Formula & Symmetry & System & Method & Result \\
\hline
Fe3Co3Sn4BrCl & No. 139 & - & ML-r2SCAN & largest on-site spin moment (sphere-integrated) 2.66 Bohr magnetons \\
Zr5Al3O & No. 193 & - & ML-r2SCAN & density of states at the Fermi energy 0.602 per eV per atom \\
Sc3Ga3Si2Sn & No. 71 & - & ML-r2SCAN & imaginary part of the interband dielectric function at 1.5 eV 32.1 \\
Na3BTe3 & No. 15 & (11-1) surface, from the bulk band edges & ML-HSE06 & conduction band minimum below the vacuum level 2.53 eV \\
CaHf4Zn3B6Ir11 & No. 123 & - & ML-r2SCAN & density of states at the Fermi level with spin-orbit coupling 0.198 per eV per atom \\
Mg5Zn6In9Sn15 & No. 115 & - & ML-r2SCAN & mean sound velocity vm 1.67 km s⁻¹ \\
Ga7Te10 & No. 155 & - & ML-r²SCAN+rVV10 & lattice vibrational free energy at 200 K -11.6 meV atom⁻¹ \\
Be2MoO4(SO3) & No. 4 & - & ML-r2SCAN & optical refractive index 1.73 \\